Cs14Si8SeCl35F15 (I4mm, no. 107) by ML-r2SCAN+rVV10 -> E-modulus 16.5 GPa
YMg3Rh4 (P-4m2) by ML-r²SCAN -> 700–1350 nm absorption cross section per volume of a sphere in water in the small-particle limit 6.00 μm²/μm³
RbLiU2S5 (I4/mcm, no. 140) by ML-r²SCAN -> electron–LO-phonon coupling constant αe 4.0
NiZn6Au17 (P-62m, no. 189) by ML-r²SCAN -> Fermi-level density of states 0.291 per eV per atom
La3In2Ga (Cmcm, no. 63) by ML-r²SCAN -> V/N 30.9 Å³/atom
LaMn2Al9 (P6/mmm, no. 191) by ML-r²SCAN -> T_lum (film thickness 10 nm) 16.8 %
Ca3Pd4As4 (I-43m, no. 217) by ML-r²SCAN -> interband part of Im ε(ω) at a photon energy of 1.25 eV 15.5
TiAg2 (I-43m) by ML-r²SCAN -> interband part of Im ε(ω) at a photon energy of 1 eV 41.8